| formula | symmetry | case | functional | dissolution energy from the elemental solute [eV] |
|---|---|---|---|---|
| Ni | Fm-3m | dilute P solute | ML-r2SCAN | -0.93 |
| Al | Im-3m | dilute Co solute | ML-r2SCAN | -0.79 |
| cubic Sn | Fm-3m | Zr as a dilute alloying solute | ML-r2SCAN | 0.35 |
| A15 W | - | Sn as a dilute alloying solute | ML-r2SCAN | 1.64 |
| Pt | - | Ba as a dilute alloying solute | ML-r2SCAN | 1.43 |
| hexagonal Hf | P6/mmm | Cu as a dilute alloying solute | ML-r2SCAN | 0.66 |